Approximate values: calculated results with some random noise added.

Modelling vacancy-mediated copper diffusion on the niobium sublattice in bcc Nb with approximate DFT (r2SCAN), one finds that the solute-vacancy binding energy (positive when binding is favorable) is 0.32 eV.
For the solute-vacancy binding energy (positive when binding is favorable) of vacancy-mediated vanadium diffusion on the rhodium sublattice in fcc Rh, approximate DFT (r2SCAN) yields -0.15 eV.
With exchange and correlation described by approximate DFT (r2SCAN), the solute-vacancy binding energy (positive when binding is favorable) for W migration by the vacancy mechanism in Rh (Fm-3m, fcc, on Rh's site, paired with a vacancy of Rh) is -0.1 eV.
In the case of vacancy-mediated manganese diffusion on the platinum sublattice in fcc Pt (remark: In r2SCAN the guest polarises the host, so that the supercell has 16 Bohr magnetons at the lowest form, and 8 at the saddle), the solute-vacancy binding energy (positive when binding is favorable) from approximate DFT (r2SCAN) is about 0.00 eV.
Property: solute-vacancy binding energy (positive when binding is favorable); system: vacancy-mediated silicon diffusion on the gold sublattice in fcc Au; approximate DFT (r2SCAN) value: about 0.3 eV.
For a system consisting of vacancy-mediated germanium diffusion on the nickel sublattice in fcc Ni, the approximate DFT (r2SCAN) solute-vacancy binding energy (positive when binding is favorable) is about 0.3 eV.
This section concerns vacancy-mediated indium diffusion on the gold sublattice in fcc Au, whose solute-vacancy binding energy (positive when binding is favorable) in approximate DFT (r2SCAN) is 0.16 eV.
The predicted solute-vacancy binding energy (positive when binding is favorable) for vacancy-mediated aluminum diffusion on the niobium sublattice in bcc Nb, using approximate DFT (r2SCAN), is 0.32 eV.
What does approximate DFT (r2SCAN) give for the solute-vacancy binding energy (positive when binding is favorable) of vacancy-mediated tin diffusion on the gold sublattice in fcc Au? about 0.2 eV.
We consider Cu migration by the vacancy mechanism in Ir (Fm-3m, fcc, on Ir's site, paired with a vacancy of Ir), for which the approximate DFT (r2SCAN) solute-vacancy binding energy (positive when binding is favorable) is -0.02 eV.
The approximate DFT (r2SCAN) value of the solute-vacancy binding energy (positive when binding is favorable) for Ru migration by the vacancy mechanism in Mo (Im-3m, bcc, on Mo's site, paired with a vacancy of Mo) is 0.5 eV.
Density functional theory with approximate DFT (r2SCAN) puts the solute-vacancy binding energy (positive when binding is favorable) for Ga migration by the vacancy mechanism in Ru (P63/mmc, hcp, on Ru's site, paired with a vacancy of Ru) at 0.35 eV.
If you need the solute-vacancy binding energy (positive when binding is favorable) for Ag migration by the vacancy mechanism in Ru (P63/mmc, hcp, on Ru's site, paired with a vacancy of Ru), approximate DFT (r2SCAN) gives 0.3 eV.
Turning to vacancy-mediated silicon diffusion on the tantalum sublattice in bcc Ta, the approximate DFT (r2SCAN) solute-vacancy binding energy (positive when binding is favorable) amounts to 0.5 eV.
The solute-vacancy binding energy (positive when binding is favorable) that approximate DFT (r2SCAN) assigns to vacancy-mediated palladium diffusion on the nickel sublattice in fcc Ni is 0.18 eV.
Approximate DFT (r2SCAN) | vacancy-mediated palladium diffusion on the tantalum sublattice in bcc Ta | solute-vacancy binding energy (positive when binding is favorable) | about 0.26 eV
